Estimated by a model fitted to DFT

ferroelectric orthorhombic HfO2, F on O's site next to interstitial Co; ML-estimated HSE06 (remark: shallow levels aren't counted); +1/0 charge-state transition energy above the VBM: 4.74 eV
wurtzite AlN [P63mc], nearest-neighbour configuration of the P-on-Al substitution and Lu occupying one Al site; surrogate HSE06 (remark: shallow levels aren't counted); +2/0 charge-state transition energy above the VBM: 3.75 eV